# Estimates from a network trained on simulations for possibly hypothetical materials

Task: estimate the ML-r2SCAN+U result for Y2CrO6 (Pc, monoclinic).
Answer: F_vib(298 K) 40 meV atom⁻¹

Q: What does ML-r2SCAN meta-GGA give for Ta11Ti3C12 (I4/mmm)?
A: The N(EF) is 0.313 per eV per atom.